Properties predicted by machine learning for known or invented materials

ML-r²SCAN predicts that cubic LiIn5S8(111) (F-43m, cubic) has an E_surf of 0.42 J/m2. ML-r2SCAN+rVV10 predicts that triclinic Ga2SiSe (P-1, triclinic) has a directionally averaged lattice thermal conductivity κ_l at 300 K for a monoisotopic composition (Peierls–Boltzmann equation, r2SCAN) of 8.9 W/m-K. ML-r2SCAN+rVV10 with HSE06 band edges predicts that Ag (001) on an YF3 (001) substrate has an electron injection barrier of 4.27 eV. ML-HSEsol gives orthorhombic zinc silicon arsenide (ZnSiAs2) (Pna21, orthorhombic) an estimated band gap of 1.83 eV.